Surrogate-model predictions

Calculations on the RuAl(110) (Pm-3m)/Ti5Al2C3(0001) (R-3m) interface with estimated r²SCAN+rVV10 yield an ideal work of separation (W_sep) of 5 J m-2.